Estimated by a model fitted to DFT

the ZrSi2(010) [Cmcm]/LaRu2(100) [Fd-3m] interface was studied in ML-predicted r2SCAN+rVV10, where its ideal work of separation (W_sep) equals 4.9 J/m^2.

the Ag(111)–Ta2Si(112) (CuAl2 structure) interface was studied in ML-predicted r2SCAN+rVV10 (remark: this method has passed no lab check, and failed one on pairs that react), where its separation work equals 2.5 J/m^2.

Within ML-predicted r2SCAN+rVV10, the Cu(111)–TiO2(001) (brookite structure) interface (remark: this method failed a lab check: a work of adhesion's change between two substrates) is found to have a separation work of 1.1 J/m^2.

Within ML-predicted r2SCAN+rVV10, I-4 ZnIn2Te4(100) on F-43m TiPtGe(100) is found to have an ideal work of separation (W_sep) of 1.4 J/m^2.

the SrTl(110) [Pm-3m]/AgCoO2(10-10) [P6_3/mmc] interface was studied in ML-predicted r2SCAN+rVV10 (remark: this method failed a lab check: work of separation), where its ideal work of separation (W_sep) equals 1.6 J/m^2.

the KSmS2(10-14) [R-3m]/InGaP2(112) [P-4m2] [zincblende (110)] interface was studied in ML-predicted r2SCAN+rVV10, where its ideal work of separation (W_sep) equals 0.6 J/m^2.

Within ML-predicted r2SCAN+rVV10, the CaMg2N2(0001) [P-3m1]/Hf2N2S(0001) [P-3m1] interface is found to have an ideal work of separation (W_sep) of 2 J/m^2.

the Sr(001)–Ta2Si(101) (CuAl2 structure) interface was studied in ML-predicted r2SCAN+rVV10 (remark: this method has passed no lab check, and failed one on pairs that react), where its separation work equals 1.6 J/m^2.

Within ML-predicted r2SCAN+rVV10, the FeAl6(111) [Cmcm]/BaS3(001) [P-42_1m] interface (remark: this method failed a lab check: work of separation) is found to have an ideal work of separation (W_sep) of 1.8 J/m^2.

the CuPd(110)–AlF3(10−10) (rhombohedral trifluoride structure) interface was studied in ML-predicted r2SCAN+rVV10 (remark: this method failed a lab check: a work of adhesion's change between two substrates), where its separation work equals 0.3 J/m^2.

the YB12(110) [Fm-3m]/Si(110) [Fd-3m] interface was studied in ML-predicted r2SCAN+rVV10 (remark: this method failed a lab check: work of separation), where its ideal work of separation (W_sep) equals 3.4 J/m^2.

P4/mbm V3B2(201) on Pm-3m ScAl3(100) was studied in ML-predicted r2SCAN+rVV10, where its ideal work of separation (W_sep) equals 3.7 J/m^2.

Cmcm ZrSi(111) on Fm-3m CaSe(100) was studied in ML-predicted r2SCAN+rVV10 (remark: this method failed a lab check: work of separation), where its ideal work of separation (W_sep) equals 0.9 J/m^2.

Within ML-predicted r2SCAN+rVV10, the Ag(100) [Fm-3m]/AlTaO4(010) [Pbcn] interface (remark: this method failed a lab check: work of separation) is found to have an ideal work of separation (W_sep) of 0.8 J/m^2.

Within ML-predicted r2SCAN+rVV10, the Bi(01-12) [R-3m]/CrB(111) [Cmcm] interface is found to have an ideal work of separation (W_sep) of 1.8 J/m^2.

Within ML-predicted r2SCAN+rVV10, Pnma Pt3Ge2(100) on P-6m2 WC(11-20) is found to have an ideal work of separation (W_sep) of 3.8 J/m^2.